Estimates from a network trained on simulations for possibly hypothetical materials:

compound  theory  remark  electron barrier from the first layer into the second [eV]
In0.1875Ga0.8125P/Al0.625Ga0.375As on AlAs(001)  ML-HSE06 with spin–orbit coupling  this method failed a lab check  0.13
ZnS0.5Te0.5/GaP0.625Sb0.375 on InP(001)  ML-HSE06 with spin–orbit coupling  this method failed a lab check  -0.30
InP/InxAl1−xAs (x = 0.5625) interface, pseudomorphic on Zn0.125Cd0.875Se(001)  ML-HSE06 with spin–orbit coupling  this method failed a lab check  0.11
MgS0.375Se0.5625Te0.0625/AlAs1−xSbx (x = 0.75) interface, pseudomorphic on AlSb(001)  ML-HSE06 with spin–orbit coupling  this method failed a lab check  0.14
GaAs0.125P0.875/In0.125Ga0.875P on GaP(001)  ML-HSE06 with spin–orbit coupling  this method failed a lab check  -0.04
AlP1−xSbx (x = 0.8125)/In0.125Al0.375Ga0.5Sb interface, pseudomorphic on In0.875Al0.125Sb(001)  ML-HSE06 with spin–orbit coupling  this method failed a lab check  0.03
In0.5Al0.5As0.75Sb0.25/InP interface, pseudomorphic on InP(001)  ML-HSE06 with spin–orbit coupling  this method failed a lab check  -0.29
GaSb/In0.5625Al0.4375As on Hg0.1875Cd0.8125S(110)  ML-HSE06 with spin–orbit coupling  this method failed a lab check  -0.33